ML-r2SCAN+rVV10 predicts that amorphous aluminum tin titanium gallium oxide (Sn/(Al+Sn+Ti+Ga) = 0.35, Ti/(Al+Sn+Ti+Ga) = 0.12, Ga/(Al+Sn+Ti+Ga) = 0.07) (remark: a learned potential made the glass) has a mass density (ρ) of 4.86 g/cm³.
ML-r2SCAN+rVV10 predicts that amorphous Y82Zr18 oxide (remark: a learned potential made the glass) has a mass density (ρ) of 5.18 g/cm³.